Surrogate-model predictions

With estimated HSE06, we obtain for the Ge–N complex (Ge_{In}–N_{P}) in ZB InP a pairing energy (Fermi level at the valence band maximum, energy cost of separating the pair) of -0.13 eV.

With ML-predicted HSE06, we obtain for the Li–Mo complex (Li_{Al}–Mo_{Al}) in α-Al2O3 a pairing energy (Li_{Al}′′ + Mo_{Al}^{×} → (Li_{Al}-Mo_{Al})′′, energy cost of separating the pair) of 0.23 eV.

Calculations on the Ti–Fe complex (Ti_{Si}–Fe_{i}) in 4H-SiC with estimated HSE06 yield a pairing energy (neutral defects, energy cost of separating the pair) of 0.69 eV.

Calculations on the Ca–H complex (Ca_{C}–H_{i}) in cubic diamond (C) with ML-predicted HSE06 yield a pairing energy (neutral defects, energy cost of separating the pair) of 3.67 eV.